## K2SF6 (P21)
ML-DFT (r2SCAN) results
effective mass (holes): 17.9 m0